| Formula | Symmetry | Method | Remark | Result |
|---|---|---|---|---|
| Ca₁₇WB₃₆ (101̄1) | R3̄m | ML-r²SCAN | - | workfunction 2.8 eV |
| Sc₈Ni₅Ga₃ | Pm3̄m | ML-PBEsol | - | modulus of rigidity 46 GPa |
| Ba4CuIn | C2/c | ML-r²SCAN | - | bulk modulus B 14 GPa |
| ScMoB₂ (001) | Amm2 | ML-r²SCAN | - | workfunction 3.3 eV |
| interface between V₂AlC and SiGe(100) | - | ML-r²SCAN | - | interface energy 0.8 J/m² |
| SrRu₂O₆ | P3̄1m | ML-r2SCAN+rVV10 | - | modulus of rigidity 44 GPa |
| Zr₃PtSb | Cmcm | ML-r²SCAN | - | bulk modulus B 132 GPa |
| rhombohedral IrF₃(101̄1)/tetragonal Nb₃B₂(100) | - | ML-r2SCAN+rVV10 | this method failed a lab check | separation work 4.6 J/m² |
| Ti₅Ta | Cm | ML-r²SCAN | - | Drude plasma energy ħΩ_p 2.9 eV |
| Al₃Ga₂Ag₅Se₄S₆ | Cm | ML-r2SCAN+rVV10 | - | formation energy from the elements -0.7 eV per atom |
| C22H26O6S | Amm2 | ML-r2SCAN+rVV10 | - | effective hole mass 10 m₀ |
| K4Rb2Na3Tl3F18 | Cm | ML-r²SCAN | - | predicted bandgap energy 3.8 eV |